Surrogate-model predictions

cubic Sc2O3 (Ia-3), oxygen vacancy beside a P_O substitution
functional: ML-HSE06
remark: shallow levels aren't counted
position of the +3/+1 level above the VBM: 2.22 eV

monoclinic HfO2 (P21/c), W replacing a Hf atom beside C replacing an O atom
functional: ML-predicted HSE06
remark: shallow levels aren't counted
transition level for +8/+6 relative to the VBM: 1.33 eV

wurtzite ZnO, Ni on Zn's site next to Sb on Zn's site
functional: ML-estimated HSE06
remark: shallow levels aren't counted
(+2/+1) level measured from the valence band maximum: 1.63 eV

bulk 2H-MoS2, Al at a site normally held by Mo paired with substitutional Na on the Mo site at nearest-neighbour distance
functional: estimated HSE06
remark: shallow levels aren't counted
transition level above valence band (-1/-2): 0.33 eV

anatase TiO2, complex of a Li atom occupying a Ti site and a vacant O site
functional: ML-predicted HSE06
remark: shallow levels aren't counted
transition level above valence band (+2/+1): 1.14 eV

α-Al2O3, beryllium substituting for aluminum paired with a Li_Al substitution
functional: ML-HSE06
remark: shallow levels aren't counted
ε(0/-1) referenced to the valence band edge: 1.31 eV

monoclinic gallia, niobium-for-gallium substitution adjacent to interstitial vanadium
functional: estimated DFT-HSE06
remark: shallow levels aren't counted
(5+/4+) defect level above the top of the valence band: 1.5 eV

bixbyite Y2O3, Hf_Y-Mo_Y pair
functional: surrogate HSE06
remark: shallow levels aren't counted
+2/+1 level, VBM-referenced: 3.74 eV

wurtzite GaN, Ga_i interstitial beside a Co interstitial
functional: surrogate HSE06
remark: shallow levels aren't counted
position of the +1/0 level above the VBM: 2.98 eV

rutile GeO2, Be occupying one Ge site and F on the O sublattice side by side
functional: ML-predicted HSE06
remark: shallow levels aren't counted
energy of the 0/-1 transition above the valence band top: 0.92 eV

zinc-blende SiGe (F-43m), complex of H at a Ge site and a missing Si atom, an ordered alloy
functional: ML-predicted HSE06
remark: shallow levels aren't counted
ε(-1/-2) above the valence band maximum: 0.74 eV

fluorite CaF2, nearest-neighbor pair of tungsten substituting for calcium and a silicon atom occupying a calcium site
functional: surrogate HSE06
remark: shallow levels aren't counted
ε(+4/+3) referenced to the valence band edge: 4.64 eV

wurtzite AlN, Ag on Al's site next to O on N's site
functional: ML-predicted HSE06
remark: shallow levels aren't counted
ε(0/-1) above the valence band maximum: 1.62 eV

Hf0.5Zr0.5O2 in hafnia's polar orthorhombic form, with Hf and Zr in alternate (001) planes, 1NN complex of the K interstitial with Y on the Zr sublattice
functional: estimated HSE06
remark: shallow levels aren't counted
+1/0 ionization level above the VBM: 0.48 eV

diamond cubic Si, one Sc atom in place of a host Si atom in the first coordination shell of a single B atom replacing Si
functional: ML-predicted HSE06
remark: shallow levels aren't counted
+1/0 level relative to the VBM: 0.05 eV

diamond, single Li interstitial and the H interstitial on neighbouring sites
functional: ML-HSE06
remark: shallow levels aren't counted
+2/+1 level, VBM-referenced: 0.16 eV